Estimates for ideal, clean interfaces

a R$\bar{3}$m CuRhO$_{2}$(10$\bar{1}$4)/Fm$\bar{3}$m rubidium oxide (110) stack was studied in ML-predicted r²SCAN+rVV10, where its separation work equals 1.37 J/m². Within ML-predicted r²SCAN+rVV10, P6/mmm ZrB2(11-20) on P-6m2 TaN(10-11) is found to have a separation work of 4.09 J/m². a R$\bar{3}$m barium hexafluorogermanate (01$\bar{1}$2)/Pnma Sr$_{3}$SiO(100) stack was studied in ML-predicted r²SCAN+rVV10, where its separation work equals 1.18 J/m². Within ML-predicted r²SCAN+rVV10, a P6$_{3}$/mmc titanium(0001)/P6$_{3}$/mmc BaAgP(10$\bar{1}$0) stack (remark: this method failed a lab check: work of separation) is found to have a separation work of 1.72 J/m². P-4m2 InGaAs2(100) [zincblende (110)] on R-3m B(10-11) was studied in ML-predicted r²SCAN+rVV10, where its separation work equals 1.78 J/m². Within ML-predicted r²SCAN+rVV10, R-3 CaSnO3(10-14) on P-4m2 HgCdTe2(100) [zincblende (110)] is found to have a separation work of 0.56 J/m². Within ML-predicted r²SCAN+rVV10, a P4/mbm yttrium tetraboride (100)/P6$_{3}$/mmc titanium(10$\bar{1}$1) stack is found to have a separation work of 3.55 J/m². P4/nmm PaAs2(001) on Fm-3m YH2(110) was studied in ML-predicted r²SCAN+rVV10, where its separation work equals 1.39 J/m². Pm-3m YbIn(100) on Fd-3m ZnCr2O4(100) was studied in ML-predicted r²SCAN+rVV10 (remark: this method failed a lab check: work of separation), where its separation work equals 3.09 J/m². a Pmmn Ag$_{3}$Sn(100)/I4/m CsAgO(100) stack was studied in ML-predicted r²SCAN+rVV10 (remark: this method failed a lab check: work of separation), where its separation work equals 0.59 J/m². Within ML-predicted r²SCAN+rVV10, a P4/mbm Nb$_{3}$Si$_{2}$(100)/Cmc2$_{1}$ Ag$_{2}$GeS$_{3}$(110) stack (remark: this method failed a lab check: work of separation) is found to have a separation work of 3.19 J/m². Within ML-predicted r²SCAN+rVV10, a P6/mmm CoSn(0001)/C2/m niobium diarsenide (20$\bar{1}$) stack is found to have a separation work of 2.76 J/m². a Fm$\bar{3}$m cobalt(111)/Fm$\bar{3}$m lithium chloride (100) stack was studied in ML-predicted r²SCAN+rVV10 (remark: this method failed a lab check: work of separation), where its separation work equals 0.35 J/m². Within ML-predicted r²SCAN+rVV10, C-terminated ditungsten carbide (110) with a zirconium(0001) overlayer (remark: this method has passed no lab check, and failed one on pairs that react) is found to have an ideal work of separation (W$_{sep}$) of 4.95 J/m². Within ML-predicted r²SCAN+rVV10, a Pm$\bar{3}$n Nb$_{3}$Au(100)/P4/nmm calcium hydride chloride (001) stack (remark: this method failed a lab check: work of separation) is found to have a separation work of 0.56 J/m². I4/m Ta4N5(100) on Fm-3m Ir(110) was studied in ML-predicted r²SCAN+rVV10, where its separation work equals 3.97 J/m². Within ML-predicted r²SCAN+rVV10, a Fm$\bar{3}$m holmium monosulfide (100)/P6/mmm niobium diboride (10$\bar{1}$1) stack is found to have a separation work of 1.67 J/m². a Fd$\bar{3}$m YPt$_{2}$(110)/Cmc2$_{1}$ Cs$_{2}$Se$_{3}$(010) stack was studied in ML-predicted r²SCAN+rVV10 (remark: this method failed a lab check: work of separation), where its separation work equals 1.04 J/m². Within ML-predicted r²SCAN+rVV10, a P6$_{3}$mc copper(I) iodide (11$\bar{2}$0)/P6$_{3}$mc cadmium selenide (11$\bar{2}$0) stack is found to have a separation work of 0.67 J/m². Within ML-predicted r²SCAN+rVV10, a R$\bar{3}$m RbHoSe$_{2}$(10$\bar{1}$4)/F$\bar{4}$3m indium arsenide (110) stack is found to have a separation work of 0.49 J/m². Within ML-predicted r²SCAN+rVV10, a P4/nmm zirconium monosulfide (001)/F$\bar{4}$3m silicon carbide (100) stack (remark: this method failed a lab check: work of separation) is found to have a separation work of 2.33 J/m². a Fm$\bar{3}$m lithium telluride (111)/I4/mmm Ba$_{4}$As$_{2}$O(101) stack was studied in ML-predicted r²SCAN+rVV10, where its separation work equals 0.57 J/m². a R$\bar{3}$m Ti$_{8}$C$_{5}$(01$\bar{1}$5)/Immm K$_{2}$PtS$_{2}$(011) stack was studied in ML-predicted r²SCAN+rVV10 (remark: this method failed a lab check: work of separation), where its separation work equals 1.07 J/m². Within ML-predicted r²SCAN+rVV10, a Fddd titanium digermanide (010)/Fm$\bar{3}$m thorium mononitride (111) stack is found to have a separation work of 2.67 J/m². Within ML-predicted r²SCAN+rVV10, an I4/mcm Mo$_{5}$Ge$_{3}$(101)/Im$\bar{3}$m lithium(110) stack is found to have a separation work of 2.17 J/m². Within ML-predicted r²SCAN+rVV10, an I4/mmm indium(110)/Amm2 barium titanate (010) stack (remark: this method failed a lab check: work of separation) is found to have a separation work of 0.64 J/m². Within ML-predicted r²SCAN+rVV10, a P$\bar{4}$m2 HgCdTe$_{2}$(112) [zincblende (110)]/I$\bar{4}$ boron arsenate (100) stack is found to have a separation work of 0.41 J/m². Within ML-predicted r²SCAN+rVV10, an I4/mcm copper dialuminide (211)/Pm$\bar{3}$m NbRh$_{3}$(110) stack is found to have a separation work of 4.93 J/m². a Pmmn TaNi$_{3}$(001)/P4$_{1}$2$_{1}$2 tellurium dioxide (101) stack was studied in ML-predicted r²SCAN+rVV10 (remark: this method failed a lab check: work of separation), where its separation work equals 1.75 J/m². Within ML-predicted r²SCAN+rVV10, R-3c Al2O3(0001) on Fm-3m SrF2(111) is found to have a separation work of 1.07 J/m². P63/mmc Hf(10-10) on Fm-3m ScS(100) was studied in ML-predicted r²SCAN+rVV10, where its separation work equals 1.92 J/m². Within ML-predicted r²SCAN+rVV10, a Fm$\bar{3}$m potassium fluoride (100)/Cmce Ba$_{2}$PdF$_{6}$(100) stack is found to have a separation work of 0.35 J/m².